Read every value below as a machine-learned estimate of what the stated method would give, not as a calculation or measurement. Some random noise has been added.

The short answer is that the ML-r²SCAN+rVV10 relaxed separation work (lower of the values for leaving the impurity on the film or on the substrate) for the Al3Sc(111)/TiSi2(010) (C49 type) interface with 3.5 atoms/nm² of Cl (remark: this method has passed no lab check, and failed one on pairs that react) is 0.9 J/m^2.
In ML-DFT-HSE06, the cluster binding energy (isolated neutral vacancy and dopants minus the neutral cluster) associated with the Mg2Te2V complex in Ge is 6.97 eV.
What does ML-DFT-r2SCAN give for the dopant segregation energy (positive if the dopant prefers the semiconductor interior to every interface site) of Sb substituting for Ge at the Ge(001) face beneath a layer of Au (remark: an idealized interface)? about -1.61 eV.
The ML-r²SCAN+rVV10 functional places the separation energy per unit area (after relaxation, impurity kept on the side that minimizes the energy) for the Co(0001)/CrB-structured VB(111) stack with a sheet density of 1.0e15 P atoms per cm² between the layers (remark: this method has passed no lab check, and failed one on pairs that react) at 2.25 J/m^2.
Density functional theory with ML-DFT-r2SCAN puts the work of separation after relaxation for rutile-structured IrO2(101) covered first with B impurities at 3.1e14 cm⁻² and then with Cu3Au(111) (remark: not checked against measurements) at about 1.6 J/m^2.
Question: For Pd on Si's site next to Ti on Si's site in diamond cubic Si (Fd-3m), what is the binding energy of the complex (neutral pair from neutral constituents, > 0 is attractive) in ML-DFT-HSE06? Answer: about 1.23 eV.
Evaluating the segregation energy (best interface site versus semiconductor bulk, negative values favour pile-up) for a single S atom replacing Ge at the interface between Lu2O3 and Ge(001) (remark: an idealized interface; a learned potential made the glass) with ML-DFT-r2SCAN gives -0.40 eV.
Estimated relaxed work of adhesion for TiAl(101) bonded to olivine-structured BeAl2O4(101) with 10.6 atoms of C per square nanometre in between (remark: this method failed a lab check: a work of adhesion's change between two substrates) (ML-r²SCAN+rVV10): about 1.63 J/m^2.
According to ML-r²SCAN+rVV10, the separation energy per unit area (after relaxation, impurity kept on the side that minimizes the energy) for the Cu(111)/X1 oxyorthosilicate-structured La2SiO5(100) boundary decorated with an amount of C equivalent to 0.44 ML (remark: this method failed a lab check: a work of adhesion's change between two substrates) equals about 0.4 J/m^2.
The ML-DFT-HSE06 result for the association energy (neutral pair from neutral constituents, positive = bound) of H on O's site next to P on N's site in Si2N2O (Cmc21) is 0.6 eV.
ML-DFT-HSE06 puts the overall binding energy for a cluster of one Zn and three Sn substituted next to a vacancy in diamond-cubic Ge (Fd-3m) (remark: all defects neutral) at 2.9 eV.
